Task: estimate the ML-r2SCAN+U result for Ir2(TeO3)3 (No. 62).
Answer: net magnetic moment 0.000 μB per atom

Q: What does ML-DFT-PBEsol give for Ca2Ni3C2 (calcium nickel carbide) (No. 41)?
A: The states at Fermi level is 0.448 per eV per atom.

Task: estimate the ML-DFT (r2SCAN) result for PtAl2 (Cmcm) (remark: probably metallic, and in good metals electrons carry most of the heat).
Answer: minimum lattice thermal conductivity 0.96 W/(m K)

Q: What does ML-r2SCAN+rVV10 and r2SCAN give for Mg6MnSb2Te6 (No. 1)?
A: The highest polar longitudinal frequency is 286 cm-1.

Task: estimate the ML-r2SCAN+U shifted to the HSE06 gap result for SrAcTi2O6 (strontium actinium titanium oxide) (No. 3).
Answer: refractive index at 589 nm 1.80

Q: What does ML-hybrid DFT (HSE06) give for the point defect Va_Cd in Cd3Te2Se (No. 9) (remark: further charges may be stable)?
A: The transition level below conduction band (0/-1) is 1.02 eV.

Q: What does ML-DFT (r2SCAN) give for Sr3BaPd intermetallic (No. 8)?
A: The elastic constant (C12) is 8 GPa.

Task: estimate the ML-r2SCAN+U shifted to the HSE06 gap result for CuCo2(VO4)2 (No. 2).
Answer: refractive index at 589 nm 2.28

Task: estimate the ML-DFT (r2SCAN) result for Y3PdPtAuIn3 (No. 174).
Answer: states at the Fermi level 0.539 per eV per atom

Q: What does ML-r2SCAN+U give for AgCoGeCl6 (P42nm)?
A: The distance to the next conduction band of its spin is 0.01 eV.

Task: estimate the ML-DFT (r2SCAN) result for Mn6TaGe (manganese tantalum germanide) (No. 132).
Answer: Poisson ratio 0.229

Task: estimate the ML-DFT (r2SCAN) result for PtRh3Ni3Ge2 (P-62m).
Answer: cohesive energy with spin-orbit coupling 4.91 eV/atom